These notes report only estimates from a machine-learned model of what the named methods would give, not calculations or measurements. Some random noise has been added.

Using ML-estimated DFT (r2SCAN), we find that the interfacial segregation energy (energy at the preferred interface site, taking the semiconductor interior as zero) for the C_i defect at the junction of NbS and Si (001) (remark: an idealized interface) is -2.08 eV.
In the case of an interface between PdSn3 and Si (001) containing the Pd_i defect (remark: an idealized interface), the segregation energy (final minus initial energy as the dopant leaves the semiconductor interior for the best interface site) from ML-estimated DFT (r2SCAN) is -1.9 eV.
ML-estimated DFT (r2SCAN) minimum segregation energy (interface minus semiconductor interior, at the most favourable site) for N on the Si sublattice at the plane of contact between ZrGe and Si (001) (remark: an idealized interface): -2.8 eV.
The ML-estimated DFT (r2SCAN) value of the segregation energy (final minus initial energy as the dopant leaves the semiconductor interior for the best interface site) for ErZn12 (relaxed from COD 1524775) on SiGe (110) with an interstitial Pt atom at the interface (remark: an idealized interface) is -3.0 eV.
For a system consisting of a single Ta interstitial at the junction of V3Si and Si (110) (remark: an idealized interface), the ML-estimated DFT (r2SCAN) energy of segregation (dopant at the optimal interface site minus dopant in the semiconductor) is -2.3 eV.
The ML-estimated DFT (r2SCAN) functional places the interface segregation energy (referenced to the dopant inside the semiconductor, negative if the best interface site attracts it) for substitutional Ge on the Si site at the boundary between Si (001) and a film of V2C (relaxed from COD 1533881) (remark: an idealized interface) at 0.07 eV.
When an extra Ti atom between lattice sites at an interface site in the Er3Si5/Si (110) stack (remark: an idealized interface) is treated with ML-estimated DFT (r2SCAN), the interfacial segregation energy (energy at the preferred interface site, taking the semiconductor interior as zero) is about -1.8 eV.
